# Output of a DFT surrogate for possibly hypothetical materials (not first-principles results)

Mg3V2O8 (space group R-3m), Cl incorporated on the O sublattice (Cl_O), in the growth that favours it most by ML-r2SCAN with HSE06 band edges (remark: further charges may be stable) → defect formation energy of the +1 charge state for EF at the valence band edge -1.15 eV
Mg2Si2Sb3P (space group C2), Ga incorporated on the Mg sublattice (Ga_Mg), in the growth that favours it most by ML-r2SCAN with HSE06 band edges (remark: further charges may be stable) → defect formation energy of the +1 charge state for EF at the valence band edge -0.11 eV
MgCdTe2 (space group P-4m2), C incorporated on the Te sublattice (C_Te), in the growth that favours it most by ML-r2SCAN+rVV10 with HSE06 band edges (remark: further charges may be stable) → defect formation energy of the +1 charge state for EF at the valence band edge 4.08 eV
Cu2Ga2TeS3 (space group C2), N on S's site, in the growth that favours it most by ML-r2SCAN with HSE06 band edges (remark: further charges may be stable) → defect formation energy of the +1 charge state for EF at the valence band edge 3.24 eV
Hg8Cd23OsTe32 (space group P222), Y on Os's site, in the growth that favours it most by ML-r2SCAN+rVV10 with HSE06 band edges (remark: further charges may be stable) → defect formation energy of the +1 charge state for EF at the valence band edge 1.15 eV
Sr2GaGeN (space group P21/m), Cr on Ga's site, in the growth that favours it most by ML-r2SCAN with HSE06 band edges (remark: further charges may be stable) → defect formation energy of the +1 charge state for EF at the valence band edge 2.04 eV
KBePO4 (space group Pna21), Al incorporated on the Be sublattice (Al_Be), in the growth that favours it most by ML-r2SCAN with HSE06 band edges (remark: further charges may be stable) → defect formation energy of the +1 charge state for EF at the valence band edge -3.51 eV
Ba2HfO4 (space group I4/mmm), interstitial H atom (H_i), in the growth that favours it most by ML-r2SCAN with HSE06 band edges (remark: further charges may be stable) → defect formation energy of the +1 charge state for EF at the valence band edge -1.58 eV
sillenite-type Bi12SiO20, P incorporated on the Si sublattice (P_Si), in the growth that favours it most by ML-r2SCAN with HSE06 band edges (remark: further charges may be stable) → defect formation energy of the +1 charge state for EF at the valence band edge -2.73 eV
Cd4TeSe3 (space group P-43m), In on Cd's site, in the growth that favours it most by ML-r2SCAN+rVV10 with HSE06 band edges (remark: further charges may be stable) → defect formation energy of the +1 charge state for EF at the valence band edge -1.09 eV
InAl3As4 (space group P-43m), Fe incorporated on the In sublattice (Fe_In), in the growth that favours it most by ML-r2SCAN with HSE06 band edges (remark: further charges may be stable) → defect formation energy of the +1 charge state for EF at the valence band edge 1.29 eV
CdGeP2 (space group I-42d), Sb incorporated on the Ge sublattice (Sb_Ge), in the growth that favours it most by ML-r2SCAN with HSE06 band edges (remark: further charges may be stable) → defect formation energy of the +1 charge state for EF at the valence band edge 0.29 eV
ZnPtF6 (space group R-3), S on F's site, in the growth that favours it most by ML-r2SCAN with HSE06 band edges (remark: further charges may be stable) → defect formation energy of the +1 charge state for EF at the valence band edge 1.88 eV
Rb2SeBr6 (space group P4/mnc), interstitial H atom (H_i), in the growth that favours it most by ML-r2SCAN+rVV10 with HSE06 band edges (remark: further charges may be stable) → defect formation energy of the +1 charge state for EF at the valence band edge -0.11 eV
HfSnBi2O7 (space group C2), Au incorporated on the Hf sublattice (Au_Hf), in the growth that favours it most by ML-r2SCAN with HSE06 band edges (remark: further charges may be stable) → defect formation energy of the +1 charge state for EF at the valence band edge 1.27 eV
BaHg3Se4 (space group P42/m), Se on Hg's site, in the growth that favours it most by ML-r2SCAN+rVV10 with HSE06 band edges (remark: further charges may be stable) → defect formation energy of the +1 charge state for EF at the valence band edge 0.60 eV
LuNd3O6 (space group C2), interstitial H, in the growth that favours it most by ML-r2SCAN with HSE06 band edges (remark: further charges may be stable) → defect formation energy of the +1 charge state for EF at the valence band edge -1.89 eV
Cs2GeF6 (space group P-3m1), O on F's site, in the growth that favours it most by ML-r2SCAN with HSE06 band edges (remark: further charges may be stable) → defect formation energy of the +1 charge state for EF at the valence band edge -0.15 eV
Mg2Ge (space group Fm-3m), Ca incorporated on the Mg sublattice (Ca_Mg), in the growth that favours it most by ML-r2SCAN with HSE06 band edges (remark: further charges may be stable) → defect formation energy of the +1 charge state for EF at the valence band edge 1.14 eV
Mg2ZnO3 (space group P-3m1), interstitial H, in the growth that favours it most by ML-r2SCAN with HSE06 band edges (remark: further charges may be stable) → defect formation energy of the +1 charge state for EF at the valence band edge -1.02 eV
Ca3(BO3)2 (space group R-3c), interstitial H, in the growth that favours it most by ML-r2SCAN with HSE06 band edges (remark: further charges may be stable) → defect formation energy of the +1 charge state for EF at the valence band edge -1.35 eV
KCuZrS3 (space group Cmcm), Cu vacancy defect (Vac_Cu), in the growth that favours it most by ML-r2SCAN with HSE06 band edges (remark: further charges may be stable) → defect formation energy of the +1 charge state for EF at the valence band edge 1.21 eV
NiGa2Se4 (space group P-3m1), interstitial Se (Se_i), in the growth that favours it most by ML-r2SCAN+rVV10 with HSE06 band edges (remark: further charges may be stable) → defect formation energy of the +1 charge state for EF at the valence band edge 1.80 eV
HfS3 (space group P21/m), N on S's site, in the growth that favours it most by ML-r2SCAN+rVV10 with HSE06 band edges (remark: further charges may be stable) → defect formation energy of the +1 charge state for EF at the valence band edge 2.27 eV
CdZn7Se8 (space group F-43m), interstitial H atom (H_i), in the growth that favours it most by ML-r2SCAN with HSE06 band edges (remark: further charges may be stable) → defect formation energy of the +1 charge state for EF at the valence band edge 0.76 eV
stannite-type Cu2CdGeTe4, vanadium incorporated on the Cd sublattice, in the growth that favours it most by ML-r2SCAN+rVV10 with HSE06 band edges (remark: further charges may be stable) → defect formation energy of the +1 charge state for EF at the valence band edge 0.87 eV
Ba4O(AsO4)2 (space group P21/c), Cl incorporated on the O sublattice (Cl_O), in the growth that favours it most by ML-r2SCAN with HSE06 band edges (remark: further charges may be stable) → defect formation energy of the +1 charge state for EF at the valence band edge -1.13 eV
WSeO (space group P-6m2), N on O's site, in the growth that favours it most by ML-r2SCAN+rVV10 with HSE06 band edges (remark: further charges may be stable) → defect formation energy of the +1 charge state for EF at the valence band edge 1.38 eV
AgMg2InSe4 (space group Cm), Al incorporated on the Mg sublattice (Al_Mg), in the growth that favours it most by ML-r2SCAN+rVV10 with HSE06 band edges (remark: further charges may be stable) → defect formation energy of the +1 charge state for EF at the valence band edge -0.43 eV
Y2HfS5 (space group Pnma), antisite Hf on the Y sublattice (Hf_Y), in the growth that favours it most by ML-r2SCAN with HSE06 band edges (remark: further charges may be stable) → defect formation energy of the +1 charge state for EF at the valence band edge -1.00 eV
YV(BO3)2 (space group R-3), antisite B on the vanadium sublattice (B_V), in the growth that favours it most by ML-r2SCAN with HSE06 band edges (remark: further charges may be stable) → defect formation energy of the +1 charge state for EF at the valence band edge 1.12 eV
Ruddlesden–Popper Ba3Zr2O7, N incorporated on the O sublattice (N_O), in the growth that favours it most by ML-r2SCAN with HSE06 band edges (remark: further charges may be stable) → defect formation energy of the +1 charge state for EF at the valence band edge 0.31 eV